Compound	Symmetry	Method	Result
AgBi2NaNb	P4/nmm, no. 129	ML-r2SCAN+rVV10	states at Fermi level with spin-orbit coupling 0.399 per eV per atom
Sc3NiCa2	P4/mmm	ML-r2SCAN meta-GGA	interband ε2 (3 eV) 6.54
Ti4PbPd	P4/mmm	ML-r2SCAN meta-GGA	resistivity times mean free path 15.6 ×10⁻¹⁶ Ω m²
TaB2(0001) deposited on Sr4As2O(001)	-	ML-r2SCAN+rVV10	interface dipole 3.03 eV